Estimated by a model fitted to DFT

When Fd-3m ScNi2(100) on Pna21 BeSiN2(010) is calculated with ML-r2SCAN+rVV10 (remark: this method failed a lab check: work of separation), the work per unit area to separate the interface into two free surfaces is 3.08 J/m^2.
When a film of TaGe2(10-10) [P6_222] on HfTe2(0001) [P-3m1] is calculated with ML-r2SCAN+rVV10, the work per unit area to separate the interface into two free surfaces is 1.03 J/m^2.
When a film of RbDyO2(10-11) [R-3m] on SnSe2(0001) [P-3m1] is calculated with ML-r2SCAN+rVV10, the work per unit area to separate the interface into two free surfaces is 0.4 J/m^2.
We ran ML-r2SCAN+rVV10 on a film of LaCuO3(01-12) [R-3c] on CuBSe2(101) [I-42d] (remark: this method failed a lab check: work of separation) and found that its work per unit area to separate the interface into two free surfaces is 1.42 J/m^2.
We ran ML-r2SCAN+rVV10 on P63/mcm Sc5Si3(0001) on P-3m1 SrZn2P2(0001) (remark: this method failed a lab check: work of separation) and found that its work per unit area to separate the interface into two free surfaces is 1.98 J/m^2.
When a film of W(110) [Im-3m] on Ge2ON2(110) [Cmc2_1] is calculated with ML-r2SCAN+rVV10 (remark: this method failed a lab check: work of separation), the work per unit area to separate the interface into two free surfaces is 2.67 J/m^2.
We ran ML-r2SCAN+rVV10 on a film of LaCd(110) [Pm-3m] on LiBr(100) [Fm-3m] (remark: this method failed a lab check: work of separation) and found that its work per unit area to separate the interface into two free surfaces is 0.53 J/m^2.
When a film of Pt2Si(101) [I4/mmm] on K2O(110) [Fm-3m] is calculated with ML-r2SCAN+rVV10 (remark: this method failed a lab check: work of separation), the work per unit area to separate the interface into two free surfaces is 1.26 J/m^2.
We ran ML-r2SCAN+rVV10 on a film of PtSn(10-10) [P6_3/mmc] on Cu2ZnGeSe4(101) [I-42m] (remark: this method failed a lab check: work of separation) and found that its work per unit area to separate the interface into two free surfaces is 1.16 J/m^2.
We ran ML-r2SCAN+rVV10 on Pm-3m CuAu3(110) on P-3m1 CaI2(0001) (remark: this method failed a lab check: work of separation) and found that its work per unit area to separate the interface into two free surfaces is 0.41 J/m^2.
When Rh(111) on MoN(0001) (δ-MoN structure) is calculated with ML-r2SCAN+rVV10 (remark: this method has passed no lab check, and failed one on pairs that react), the reversible work per unit area to separate the interface into two free surfaces is 3.53 J/m^2.
When a film of Nb3Al2C(110) [P4_132] on AuSn(10-11) [P6_3/mmc] is calculated with ML-r2SCAN+rVV10, the work per unit area to separate the interface into two free surfaces is 2.74 J/m^2.
When a film of TiRe(100) [Pm-3m] on Lu2Si2O7(110) [C2/m] is calculated with ML-r2SCAN+rVV10 (remark: this method failed a lab check: work of separation), the work per unit area to separate the interface into two free surfaces is 1.48 J/m^2.
When a film of ZrMo2(100) [Fd-3m] on CdSe(100) [F-43m] is calculated with ML-r2SCAN+rVV10 (remark: this method failed a lab check: work of separation), the work per unit area to separate the interface into two free surfaces is 2.52 J/m^2.
We ran ML-r2SCAN+rVV10 on I4/mmm TiAl3(001) on P4/nmm LaCuOSe(102) (remark: this method failed a lab check: work of separation) and found that its work per unit area to separate the interface into two free surfaces is 1.58 J/m^2.
We ran ML-r2SCAN+rVV10 on a film of RuAl(100) [Pm-3m] on TaN(11-20) [P-62m] and found that its work per unit area to separate the interface into two free surfaces is 4.86 J/m^2.
When a film of TiRe(111) [Pm-3m] on Ti3Al(0001) [P6_3/mmc] is calculated with ML-r2SCAN+rVV10, the work per unit area to separate the interface into two free surfaces is 5.1 J/m^2.
We ran ML-r2SCAN+rVV10 on a film of ScAs(100) [Fm-3m] on CuAlTe2(103) [I-42d] (remark: this method failed a lab check: work of separation) and found that its work per unit area to separate the interface into two free surfaces is 0.43 J/m^2.
When Fd-3m La2Zr2O7(110) on Cmcm InBr(110) is calculated with ML-r2SCAN+rVV10, the work per unit area to separate the interface into two free surfaces is 0.44 J/m^2.
We ran ML-r2SCAN+rVV10 on a film of MoN(11-20) [P6_3mc] on YTaO4(001) [P2/c] (remark: this method failed a lab check: work of separation) and found that its work per unit area to separate the interface into two free surfaces is 2.75 J/m^2.
When a film of TiRe(110) [Pm-3m] on HgF2(110) [Fm-3m] is calculated with ML-r2SCAN+rVV10 (remark: this method failed a lab check: work of separation), the work per unit area to separate the interface into two free surfaces is 4.25 J/m^2.
When a film of Ti(0001) [P6_3/mmc] on HfW2(111) [Fd-3m] is calculated with ML-r2SCAN+rVV10, the work per unit area to separate the interface into two free surfaces is 5.75 J/m^2.
When P4/mmm TiAl(001) on P42/mnm Ti2N(111) is calculated with ML-r2SCAN+rVV10, the work per unit area to separate the interface into two free surfaces is 4.83 J/m^2.
When a film of Ta5B6(010) [Cmmm] on Mo(100) [Im-3m] is calculated with ML-r2SCAN+rVV10, the work per unit area to separate the interface into two free surfaces is 6.36 J/m^2.